Surrogate-model predictions for materials that may not exist (not first-principles results)

ML-r2SCAN gives the (310) surface of Hf4InGa [I422] a WF of 4.03 eV.
ML-r2SCAN predicts that the (01-18) surface of NaTi3P4 [R-3m] has a WF of 4.34 eV.
ML-r2SCAN gives the (100) surface plane of tetragonal ErCoAl₅ [P4/mmm, tetragonal] a WF of 4.33 eV.
ML-r2SCAN gives the (101) surface of LuBi2Ti2 [I4/mmm] a WF of 4.00 eV.
ML-r2SCAN predicts that the (011̄5) surface plane of rhombohedral LiTa₃Pt₄ [R3̄m, rhombohedral] has a WF of 4.22 eV.
ML-r2SCAN gives the (203) surface plane of orthorhombic FMoSi [Pnma, orthorhombic] a WF of 4.69 eV.
ML-r2SCAN predicts that the (110) surface of YS [Fm-3m] has a WF of 2.35 eV.
ML-r2SCAN gives the (230) surface plane of orthorhombic Y₃Cu [Pnma, orthorhombic] a WF of 3.20 eV.
ML-r2SCAN+rVV10 predicts that the (01-15) surface of Ge3S2 [R-3m] has a WF of 4.66 eV.
ML-r2SCAN+rVV10 gives the (01-11) surface of Y3SnSe2 [P-3m1] a WF of 3.29 eV.
ML-r2SCAN predicts that the (112̄0) surface plane of rhombohedral Al₃InB₄ [R3m, rhombohedral] has a WF of 4.16 eV.
ML-r2SCAN gives the (130) surface plane of orthorhombic PuTi₂C₃ [Immm, orthorhombic] a WF of 3.56 eV.